This document contains no calculations or measurements, only machine-learned estimates of what each named method would give. Some random noise has been added.

Estimated HSE06 interstitial detachment energy (cost of moving the added interstitial far from the cluster, all species neutral) for interstitial Ag trapped by the As2V complex in Ge: 3.0 eV.
For Au at an interstitial site at the Si(110) face beneath a layer of Sr (remark: an idealized interface), we find the estimated r2SCAN interface segregation energy to be about -3.6 eV.
For the association energy (energy released on pairing, with all species neutral) of a single Sb atom replacing O immediately neighbouring the Ti_Hf substitutional defect in hafnon, HfSiO4, estimated HSE06 yields 0.95 eV.
Estimated r2SCAN puts the interface segregation energy for an interstitial Ni atom at the buried interface of Ag3Sb-covered Si(111) (remark: an idealized interface) at -0.63 eV.
We report the estimated r2SCAN+rVV10 relaxed interfacial work of separation for a film of Ni(111) on AlF3(11-20) (rhombohedral trifluoride structure) with an amount of Zr equivalent to 0.36 ML at the interface (remark: this method failed a lab check: a work of adhesion's change between two substrates) as 1.30 J/m².
The estimated r2SCAN functional places the bulk-to-interface segregation energy for the O_i defect at the boundary between Si(110) and a film of Ca (fcc) (remark: an idealized interface) at -3.1 eV.
The predicted work of separation after relaxation for the interface between Au(111) and C40-type TaSi2(11-21) containing B impurities at 9.6e14 cm⁻² (remark: not checked against measurements), using estimated r2SCAN, is 1.6 J/m².
In the case of the Re-on-Zn substitution with the Co_Zn substitutional defect as its nearest neighbour in ZnO, the neutral complex binding energy from estimated HSE06 is about 1.9 eV.
The entry for an overlayer of Pd(001) on X2 oxyorthosilicate-type Y2SiO5(-111) with 0.89 ML of Zr at the buried interface (remark: not checked against measurements) records the estimated r2SCAN work of separation (relaxed separated slabs minus the joined interface, per unit area, with the impurity on its preferred side) as about 1.6 J/m2.
The estimated r2SCAN+rVV10 number for the impurity-modified work of separation of Au(001) on GeO2(100) (rutile structure) with S at 4.0 atoms per nm² between them (remark: this method failed a lab check: a work of adhesion's change between two substrates) is about 0.4 J/m2.
Going by estimated HSE06, the complex binding energy (sum of the two neutral formation energies minus that of the neutral pair) for the Pt-on-Si substitution immediately neighbouring La on the Si sublattice in silicon should be 1.6 eV.
The entry for a defect pair in θ-Al2O3 with one Cl atom in place of a host O atom next to an extra vanadium atom between lattice sites (remark: all defects neutral) records the estimated HSE06 binding energy as -1.1 eV.
Going by estimated HSE06, the neutral-pair binding energy for the nearest-neighbour configuration of Cd occupying one In site and Te substituting for P in zinc-blende InP should be 1.82 eV.
